Surrogate-model predictions for real and hypothetical materials (not simulated directly):

Ba5Al2Ge7 (barium aluminum germanide) (C2/m, monoclinic); ML-HSE06; predicted band gap: 0.0 eV
Ca2CuIrO6 (calcium copper iridium oxide) (P2_1/c, monoclinic); ML-r²SCAN; shear modulus: 60 GPa
GeSBrCl (Pna2_1, orthorhombic); ML-HSE06; electronic permittivity: 3.3
NaAlP (C2/m), (131) surface; an ML model of the study of adsorption in HSE06 (starting from r2SCAN's structures); adsorption energy of NH3 by HSE06: -0.8 eV
interface of β-AlIn0.25Ga0.75O3 with β-AlGaO3 (substrate: β-In1.5Ga0.5O3(−201)); an ML model of a dielectric-dependent hybrid+SOC (remark: this method failed a lab check); electron barrier from the first layer into the second: 0.1 eV
Co4Sn5 intermetallic (P-4c2, tetragonal), (112) surface plane; ML-PBEsol; surface energy: 1.3 J/m²
CuInS2(110) [I-42d] grown on Li2S(111) [Fm-3m]; ML-r2SCAN+rVV10 with HSE06 band edges; valence offset (film less substrate): 1.2 eV
SiO2 covered by ReNb; ML-r²SCAN (remark: a learned potential made the glass; this method failed a lab check); effective work function: 3.9 eV
Zr3Cu5Al6 intermetallic (Pmmn, orthorhombic); ML-r²SCAN; predicted band gap: 0.0 eV
EuB2S4 (P321, trigonal); ML-r²SCAN (remark: without LO-TO splitting); top optical phonon: 878 cm⁻¹
HgGe3Si4As2 (C2, monoclinic), Hg vacancy defect (Vac_Hg); ML-r2SCAN+rVV10 with HSE06 band edges (remark: further charges may be stable); transition level above valence band (+1/0): 0.0 eV
HfZr2Sc2Mn2S11 (P-1, triclinic); ML-r²SCAN; mean lattice thermal conductivity with one isotope of each element at 300 K by the Boltzmann equation in r2SCAN: 2.1 W/(m K)
Ru2B3 on Ge(111); ML-r2SCAN with HSE06 band edges (remark: this method failed a lab check); electron barrier: 0.6 eV
RaCd2BeO4 (radium cadmium beryllium oxide) (I-42m, tetragonal), (101) surface plane; ML-r²SCAN; surface energy: 0.8 J/m²
Y6Si2Ag2Te7Se7 (Cm), at 300 K; ML-r²SCAN; isotopically pure lattice thermal conductivity: 0.7 W/(m K)
La3ScAl2O9 (lanthanum scandium aluminum oxide) (P-3m1, trigonal); ML-r²SCAN; energy of formation: -3.7 eV per atom